Estimates for ideal, clean interfaces

formula, functional, remark, ideal work of separation [J m-2]
P6_3/mmc Tc(0001) with a Pmmn Cu3Ge(100) overlayer, ML-predicted r2SCAN+rVV10, -, 4.3
P-3m1 NiTe2(0001) with a Fm-3m Al(111) overlayer, ML-predicted r2SCAN+rVV10, -, 0.92
Fm-3m Cu(111) with a C2/c Cu6Sn5(110) overlayer, ML-predicted r2SCAN+rVV10, -, 2.28
Pm-3m Ni3Si(110) with a Fm-3m Au(100) overlayer, ML-predicted r2SCAN+rVV10, -, 3.27
Fd-3m ZnAl2O4(100) on Pm-3m SrTiO3(110), ML-predicted r2SCAN+rVV10, -, 2.76
P6_3/mmc CuS(0001) with a Pm-3m BaMoO3(111) overlayer, ML-predicted r2SCAN+rVV10, -, 2.58
Pm-3n W(100) with a R-3m SrSn2As2(0001) overlayer, ML-predicted r2SCAN+rVV10, -, 2.43
Cmcm ScGe(010) with a P-62m Pt2Ge(10-11) overlayer, ML-predicted r2SCAN+rVV10, -, 3.16
P4_2/mnm GeO2(100) with a Pm-3m FeRh(110) overlayer, ML-predicted r2SCAN+rVV10, this method failed a lab check: work of separation, 2.63
CuZn(110)/InTaO4(010), ML-predicted r2SCAN+rVV10, this method failed a lab check: a work of adhesion's change between two substrates, 1.43
R-3m Ca2PI(0001) on Fm-3m PbS(111), ML-predicted r2SCAN+rVV10, -, 0.32
P6_3mc ZnO(0001)B with a Cmcm KCuO2(010) overlayer, ML-predicted r2SCAN+rVV10, -, 1.26
P63/mmc Os(0001) on P6/mmm MgB2(10-11), ML-predicted r2SCAN+rVV10, -, 3.88
P4/nmm CaHBr(001) with a Fm-3m TbAs(100) overlayer, ML-predicted r2SCAN+rVV10, this method failed a lab check: work of separation, 0.29
Pmc2_1 AlInN2(010) [wurtzite (10-10)] with a P6_3/m Nb3S4(11-20) overlayer, ML-predicted r2SCAN+rVV10, this method failed a lab check: work of separation, 1.32
P4_2/mnm TaO2(110) with a Pm-3m Ti3AlC(110) overlayer, ML-predicted r2SCAN+rVV10, -, 3.65
P4mm PbTiO3(100) with an I4_1/a BaMoO4(001) overlayer, ML-predicted r2SCAN+rVV10, -, 1.22
I-42m Cu2CdGeSe4(103) on R-3m Ba3P2O8(01-15), ML-predicted r2SCAN+rVV10, -, 0.73
R-3 MgTiO3(0001) with a P6/mmm MgB2(10-11) overlayer, ML-predicted r2SCAN+rVV10, this method failed a lab check: work of separation, 1.16
Pmmn Cu3Sn(021) with a Cmcm CrB(021) overlayer, ML-predicted r2SCAN+rVV10, -, 3.7
P-3m1 La2O3(0001) with a P4/mcc TaTe4(100) overlayer, ML-predicted r2SCAN+rVV10, this method failed a lab check: work of separation, 0.46
Pnma Co2Si(101) with a P6_3/mmc Ho(10-10) overlayer, ML-predicted r2SCAN+rVV10, -, 4.04
R-3c InF3(11-20) with a P6_3/mmc Ru(10-10) overlayer, ML-predicted r2SCAN+rVV10, this method failed a lab check: work of separation, 1.37
Pnma TiSi(210) with a Fm-3m Pt(100) overlayer, ML-predicted r2SCAN+rVV10, -, 4.85
P4/mbm RbAlF4(001) with a Fm-3m RbBr(110) overlayer, ML-predicted r2SCAN+rVV10, -, 0.22
Fm-3m Al(100) with a Pm-3m SrMg(100) overlayer, ML-predicted r2SCAN+rVV10, -, 1.82
Fm-3m Pb(111) with an I4/mcm W5Si3(101) overlayer, ML-predicted r2SCAN+rVV10, -, 2
P6_3/mmc Cr2AlC(0001) with a Pm-3n V3Sb(100) overlayer, ML-predicted r2SCAN+rVV10, -, 4.52
Pd(111)/rutile-structured GeO2(110), ML-predicted r2SCAN+rVV10, this method failed a lab check: a work of adhesion's change between two substrates, 1.09
Sb(0001)/YSi(010), ML-predicted r2SCAN+rVV10, "this method has passed no lab check, and failed one on pairs that react", 1.21
F-43m TbNiSb(110) with an I4/mmm TaNi2(001) overlayer, ML-predicted r2SCAN+rVV10, this method failed a lab check: work of separation, 2.94
I4/mcm Cr5B3(112) with a R-3m Bi(0001) overlayer, ML-predicted r2SCAN+rVV10, -, 2.13